{"formula": "non-crystalline antimony-tellurium (29 at.% Sb and 71 at.% Te)", "xc": "ML-r2SCAN+D3", "remark": "a learned potential made the glass", "estimated gap without tail states [eV]": 0.85}
{"formula": "non-crystalline Si16.6Y12.7Mg10.3O56.2N4.2", "xc": "ML-DFT-r2SCAN", "remark": "a learned potential made the glass", "estimated gap with tail states [eV]": 3.94}
{"formula": "amorphous Si87Y9Al4 oxynitride with 27% N", "xc": "ML-DFT-HSE06", "remark": "a learned potential made the glass", "estimated gap with tail states [eV]": 4.68}
{"formula": "non-crystalline selenium-sulfur (62 at.% Se and 38 at.% S)", "xc": "ML-DFT-HSE06", "remark": "a learned potential made the glass", "estimated gap without tail states [eV]": 2.57}